Estimated by a model fitted to DFT

film of SiTe2(10-10) (P-3m1) on Ir2Si(100) (Pnma)
functional: ML-estimated r2SCAN+rVV10
work of separation: 2.7 J/m²

I4/mcm Co2B(110) on R-3m RbErS2(10-14)
functional: ML-estimated r2SCAN+rVV10
remark: this method failed a lab check: work of separation
work of separation: 1.5 J/m²

ZnO(11−20) (wurtzite structure)–Na(110) interface
functional: ML-estimated r2SCAN+rVV10
remark: this method failed a lab check: a work of adhesion's change between two substrates
work of separation: 0.9 J/m²

film of PtGe(001) (Pnma) on TbNiSb(110) (F-43m)
functional: ML-estimated r2SCAN+rVV10
remark: this method failed a lab check: work of separation
work of separation: 2 J/m²

film of NdTe(100) (Fm-3m) on BaS(100) (Fm-3m)
functional: ML-estimated r2SCAN+rVV10
remark: this method failed a lab check: work of separation
work of separation: 0.9 J/m²

film of SrSnO3(001) (Pnma) on Ag2SO4(011) (Fddd)
functional: ML-estimated r2SCAN+rVV10
work of separation: 1.3 J/m²

Fm-3m LaS(100) on Fddd TiSi2(001)
functional: ML-estimated r2SCAN+rVV10
work of separation: 1.9 J/m²

film of K(110) (Im-3m) on Zr(10-10) (P63/mmc)
functional: ML-estimated r2SCAN+rVV10
work of separation: 0.9 J/m²

TiO2(110) (brookite structure)–Hf(0001) interface
functional: ML-estimated r2SCAN+rVV10
remark: this method failed a lab check: a work of adhesion's change between two substrates
work of separation: 2.9 J/m²

NbSi2(11−21) (C40 structure)–CuZn(110) interface
functional: ML-estimated r2SCAN+rVV10
remark: this method has passed no lab check, and failed one on pairs that react
work of separation: 2.8 J/m²

film of MoP(10-11) (P-6m2) on Cr2O3(0001) (R-3c)
functional: ML-estimated r2SCAN+rVV10
remark: this method failed a lab check: work of separation
work of separation: 2.1 J/m²

I-4 ZnGa2Te4(100) on P-43m Cu3TaTe4(100)
functional: ML-estimated r2SCAN+rVV10
work of separation: 0.4 J/m²

film of TaNi2(001) (I4/mmm) on CuGaSe2(110) (I-42d)
functional: ML-estimated r2SCAN+rVV10
remark: this method failed a lab check: work of separation
work of separation: 2.3 J/m²

film of Au(100) (Fm-3m) on BaMgF4(010) (Cmc21)
functional: ML-estimated r2SCAN+rVV10
remark: this method failed a lab check: work of separation
work of separation: 0.4 J/m²

film of Ni3N(0001) (P6322) on SnO2(101) (P42/mnm)
functional: ML-estimated r2SCAN+rVV10
remark: this method failed a lab check: work of separation
work of separation: 2.5 J/m²

film of NbRu(101) (P4/mmm) on TiO2(101) (I41/amd)
functional: ML-estimated r2SCAN+rVV10
remark: this method failed a lab check: work of separation
work of separation: 2.1 J/m²

film of Li2Te(110) (Fm-3m) on BaO(100) (Fm-3m)
functional: ML-estimated r2SCAN+rVV10
work of separation: 0.5 J/m²

film of LaPt2(110) (Fd-3m) on HfSi(001) (Pnma)
functional: ML-estimated r2SCAN+rVV10
work of separation: 3 J/m²

film of AlN(0001)A (P63mc) on 6H SiC(0001)B
functional: ML-estimated r2SCAN+rVV10
work of separation: 7.3 J/m²

MoSi-terminated Mo3Si(001) (A15 structure)–Ni(001) interface
functional: ML-estimated r2SCAN+rVV10
remark: this method has passed no lab check, and failed one on pairs that react
work of separation: 4.6 J/m²

AlN(11−20) (wurtzite structure)–Pt(001) interface
functional: ML-estimated r2SCAN+rVV10
remark: this method failed its lab check
work of separation: 2.8 J/m²

film of Nb4N5(001) (I4/m) on MgO(100) (Fm-3m)
functional: ML-estimated r2SCAN+rVV10
remark: this method failed a lab check: work of separation
work of separation: 0.8 J/m²

film of BiI3(01-12) (R-3) on In6S7(100) (P21/m)
functional: ML-estimated r2SCAN+rVV10
work of separation: 0.5 J/m²

film of LaPd3(100) (Pm-3m) on BaCl2(100) (Pnma)
functional: ML-estimated r2SCAN+rVV10
remark: this method failed a lab check: work of separation
work of separation: 0.6 J/m²